Throughout this document, values are a machine-learned model's estimates of what the named functional would produce, not calculations or measurements. Some random noise has been added.

[ML-estimated r2SCAN] The segregation energy (energy change on moving the dopant from inside the semiconductor to its most stable interface site) for an extra W atom between lattice sites in the interfacial region of PtAl2/Si(110) (remark: an idealized interface) is -3.32 eV.
Our ML-estimated r2SCAN estimate of the energy of segregation (dopant at the optimal interface site minus dopant in the semiconductor) for In on a host lattice site at the boundary between Ge(111) and a film of PtPb4 (remark: an idealized interface) is -0.8 eV.
ML-estimated r2SCAN interfacial dopant segregation energy for one Pt atom in an interstitial position in the interfacial region of amorphous Zr0.9Al0.1O1.95/Si(001) (remark: an idealized interface; a learned potential made the glass): -0.50 eV.
If you need the best-site segregation energy for Te on the Si sublattice where Cr3Si meets Si(001) (remark: an idealized interface), ML-estimated r2SCAN gives -1.6 eV.
With ML-estimated r2SCAN, the best-site segregation energy (interface minus semiconductor interior) for one Al atom in an interstitial position at the boundary between Si(110) and a film of MoN (remark: an idealized interface) is -2.5 eV.
ML-estimated r2SCAN predicts the interfacial segregation energy for the TiSb/Si(001) heterointerface hosting interstitial W (remark: an idealized interface) to be -2.23 eV.
Modelling a single Ti interstitial at the interface between CoSi2 (fluorite type) and SiGe(001) (remark: an idealized interface) with ML-estimated r2SCAN, one finds that the segregation energy (minimum dopant energy over interface sites minus its energy within the semiconductor) is -3.7 eV.
The ML-estimated r2SCAN number for the bulk-to-interface transfer energy (dopant energy at the best interface site minus that in the semiconductor) of the As_Si substitutional defect in the interfacial region of Tl/SiGe(110) (remark: an idealized interface) is about -1.4 eV.
If ML-estimated r2SCAN is used for substitutional C on the Si site sitting between the AuSn film and the Si(110) surface (remark: an idealized interface), the resulting interfacial dopant segregation energy is -0.2 eV.
Based on ML-estimated r2SCAN, the dopant segregation energy (best interface site relative to the semiconductor interior, negative if the interface is preferred) for Sn on a host lattice site in the interfacial region of EuSi2/Ge(110) (remark: an idealized interface) is estimated at about -0.56 eV.
Method: ML-estimated r2SCAN; property: bulk-to-interface segregation energy; structure: interstitial O at the boundary between Si(110) and a film of Mo3Si (A15) (remark: an idealized interface); value: -0.7 eV.
With exchange and correlation described by ML-estimated r2SCAN, the dopant segregation energy (best interface site relative to the semiconductor interior, negative if the interface is preferred) for a single Mo interstitial at the interface between amorphous Dy2O3 and SiGe(001) (remark: an idealized interface; a learned potential made the glass) is -0.8 eV.
Next is a single Mo interstitial at the interface that Si(111) forms with ErBi (relaxed from COD 1539423) (remark: an idealized interface), where ML-estimated r2SCAN puts the dopant segregation energy (best interface site relative to the semiconductor interior, negative if the interface is preferred) at -1.4 eV.
We consider the Gd3Si5/SiGe(001) interface with substitutional C on the Si site (remark: an idealized interface), for which the ML-estimated r2SCAN dopant segregation energy (best interface site relative to the semiconductor interior, negative if the interface is preferred) is about -1.44 eV.
For the bulk-to-interface segregation energy for an extra Ti atom between lattice sites placed at the Hf4CuSi4 (relaxed from COD 7213544)-on-Si(001) interface (remark: an idealized interface), the ML-estimated r2SCAN value is about -2.22 eV.
